Machine-learning estimates, not calculations

monoclinic ZrO2 (P21/c), nitrogen atom at an interstitial site beside lanthanum substituting for zirconium; surrogate HSE06; energy gain upon La_Zr(0) + N_i(+3) → La_Zr–N_i(+3): 0.8 eV
α-Al2O3, nearest-neighbor pair of Na on the Al site and Ca in place of one Al atom; estimated HSE06; binding energy (positive if they attract) (Ca_Al(+1) + Na_Al(+1) → Ca_Al–Na_Al(+2)): 0.99 eV
4H-SiC (P63mc), nearest-neighbor pair of a Na_Si substitution and a B_Si substitution; ML-predicted HSE06; binding energy with pair and constituents neutral: 1.34 eV
monoclinic HfO2, V_Hf vacancy paired with a Be_i interstitial; ML-HSE06; binding energy associated with v_Hf(-1) + Be_i(+2) → v_Hf–Be_i(+1): 2.73 eV
bulk hexagonal BN, O on the N sublattice as a nearest neighbour of substitutional W on the B site; surrogate HSE06; binding energy (positive if they attract) (between neutral defects): 3.16 eV
β-Ga2O3 (C2/m), nearest-neighbor pair of a carbon interstitial and germanium replacing a gallium atom; ML-HSE06; complex binding energy, Ge_Ga(+1) + C_i(+1) → Ge_Ga–C_i(+2): -0.47 eV
silicon, Al_Si-Ca_Si pair; surrogate HSE06; binding energy evaluated at the conduction band's bottom: -0.04 eV
α-quartz SiO2, interstitial Fe atom next to an interstitial Cu atom; ML-predicted HSE06; pair binding energy (Cu_i(+2) + Fe_i(+2) → Cu_i–Fe_i(+4)): -2.57 eV